# Predictions of a model fitted to DFT for known or invented materials (not simulated directly)

Crystal	Symmetry	Theory	Remark	Result
monoclinic SiP5H12O8F9	C2/c, monoclinic	ML-r2SCAN+rVV10	-	effective mass of electrons 3.7 m_e
Li4Be4Pd9	P63	ML-DFT (r2SCAN)	-	predicted E_gap 0.00 eV
NbRh on 6H-SiC(000-1)	-	ML-r2SCAN with HSE06 band edges	this method failed a lab check	barrier height ΦBn 1.04 eV
monoclinic ZnBeTe2	Pm, monoclinic	ML-hybrid DFT (HSE06)	-	predicted E_gap 2.43 eV
monolayer WSe2 on ZrSiTe	-	ML-r2SCAN+rVV10 with HSE06 band edges	this method failed a lab check	barrier height ΦBn 1.43 eV
orthorhombic TaGa(201) surface	Pnma, orthorhombic	ML-BEEF-vdW, on RPBE's structures	-	adsorption energy ΔE_H calculated with the BEEF-vdW functional -0.53 eV
Pnnm CuSe2(010) on Pbcn Mo2C(111)	-	ML-r2SCAN+rVV10	this method failed a lab check	work of separation W_sep 3.19 J m-2
cubic Cu3Ti2Nb2O12	Pn-3, cubic	ML-r2SCAN+U	-	bulk modulus B0 230 GPa